Rough figures, taken from calculations and perturbed at random.

What does approximate r²SCAN give for the segregation energy per defect of a Σ13(510) Mo grain boundary with S at interstitial site 1 and substitutional O at the tight site? -1.70 eV.
The segregation energy per defect for a Σ11(332) Mo GB with S inserted interstitially at position 1, according to approximate r²SCAN (Ansatz, on a learned potential's structure, mesh ang: 32), is -1.91 eV.
According to approximate HSE06 (Ansatz, on a learned potential's structure, mesh ang: 24), the segregation energy per defect for a Σ27(115) grain boundary in Ir, second form, with H for its tight atom equals -0.5 eV.
When a Σ3(112) grain boundary in W with C in hole 1, in a 2-fold cell is treated with approximate r²SCAN (Ansatz, on a learned potential's structure, mesh ang: 24, spin orbit: True), the segregation energy per defect is about -1.85 eV.
Approximate r²SCAN (VASP, on a learned potential's structure, cutoff ev: 450, mesh ang: 32) segregation energy per defect for a Σ9(114) boundary in copper with sulfur substituting for the host atom at the large-volume site: about -0.2 eV.
Approximate r²SCAN predicts the segregation energy per defect for a Σ7(123) grain boundary in Cu with C in hole 1 and C in hole 2 to be -0.71 eV.
In this work, the segregation energy per defect for the C-decorated (10-11) grain boundary of Ru (interstitial site no. 2) at the approximate r²SCAN (Ansatz, relaxing) level is about -0.5 eV.
The approximate r²SCAN number for the segregation energy per defect of the Σ9(221) copper grain boundary containing an interstitial carbon impurity at position 3 is -0.5 eV.
Modelling a Σ3(112) GB in W with Si segregated to the large-volume substitutional site with approximate r²SCAN (Ansatz, on a learned potential's structure, grain ang: 18, mesh ang: 48, relaxed ang: 12), one finds that the segregation energy per defect is -0.2 eV.
If you need the segregation energy per defect for a Σ11(113) Rh GB with P inserted interstitially at position 1, approximate HSE06 (Ansatz, on a learned potential's structure, coarse mesh) gives -0.88 eV.
In the case of a Σ7(123) grain boundary in Ir with Cl for its tight atom, the segregation energy per defect from approximate r²SCAN (VASP, on a learned potential's structure, coarse mesh) is about -1.97 eV.
Approximate r²SCAN puts the segregation energy per defect for Ru GB (11-21) with interstitial impurities (S at site 1, O at site 3) at about -0.8 eV.
At the approximate LDA (Quantum ESPRESSO, on a learned potential's structure) level, the segregation energy per defect for a Σ9(221) grain boundary in Rh with Cl at interstitial site 1 and Si at interstitial site 2 is -1.41 eV.
Our approximate r²SCAN estimate of the segregation energy per defect for Ru GB (10-11) with interstitial impurities (C at site 1, O at site 2) is -1.15 eV.
Question: For a Σ3(111) GB in Cu with B segregated to the large-volume substitutional site, what is the segregation energy per defect in approximate r²SCAN (Ansatz, relaxing)? Answer: about -0.25 eV.
The entry for the O-decorated (11-21) grain boundary of Ru (interstitial site no. 2) records the approximate r²SCAN (Ansatz, on a learned potential's structure, mesh ang: 32) segregation energy per defect as about -0.90 eV.
In the case of a Σ3(112) GB in W with Si segregated to the large-volume substitutional site, the segregation energy per defect from approximate r²SCAN (Ansatz, on a learned potential's structure, mesh ang: 24) is about -0.28 eV.
The segregation energy per defect for a Σ13(510) grain boundary in Mo with C in hole 1 and C for its tight atom, according to approximate HSE06 (Ansatz, on a learned potential's structure, coarse mesh), is about -1.81 eV.
